# Surrogate-model predictions for possibly hypothetical materials (not calculations)

[ML-r2SCAN + SOC] Hf3Mg2F16 (space group P1): band gap Eg including spin-orbit coupling (r2SCAN) = 7.7 eV
[ML-r²SCAN] LaNiIn5 (space group P4/mmm): mean interband ε″ (800–2500 nm) = 36